Estimated by a model fitted to DFT

| Compound | Space group | System | Method | Remark | Result |
|---|---|---|---|---|---|
| monoclinic HfO2 | P21/c, #14 | cobalt–nickel defect pair (Co_i–Ni_i) | ML-DFT-HSE06 | shallow levels aren't counted | transition level above valence band (+4/+3) 1.71 eV |
| c-BN | - | chlorine–sodium defect pair (Cl_N–Na_i) | ML-estimated DFT-HSE06 | shallow levels aren't counted | transition level above valence band (+1/0) 5.24 eV |
| hafnon (HfSiO4) | - | niobium–silicon defect pair (Nb_Hf–Si_Hf) | ML-estimated DFT-HSE06 | shallow levels aren't counted | transition level above valence band (+2/+1) 0.29 eV |
| CuAu-type In0.5Ga0.5As | - | manganese–fluorine defect pair (Mn_In–F_i), chemically ordered alloy | surrogate DFT-HSE06 | shallow levels aren't counted | transition level above valence band (0/-1) 0.31 eV |